A fitted model's guesses for materials that may not exist:

[ML-DFT (PBEsol)] Sc2FeSn3GePd (space group I4/mmm, tetragonal): G-modulus = 49 GPa
[ML-r2SCAN meta-GGA] HoZrSn (space group F-43m, cubic): G-modulus = 29.5 GPa
[ML-r2SCAN meta-GGA] MgSeO4 (space group I41/amd, tetragonal): G-modulus = 47.4 GPa
[ML-r²SCAN+rVV10] CsInBr4 (space group P2/c): G-modulus = 5.4 GPa
[ML-r2SCAN meta-GGA] Al10Ga3Te3 (space group P-62m): G-modulus = 15.9 GPa
[ML-r2SCAN meta-GGA] PtFe4Ga5 (space group R32): G-modulus = 53 GPa
[ML-r2SCAN meta-GGA] Li3Sb2Ga3 (space group R3m, rhombohedral): G-modulus = 31.9 GPa
[ML-r²SCAN+rVV10] HgCdMg2S4 (space group I-42m, tetragonal): G-modulus = 17.9 GPa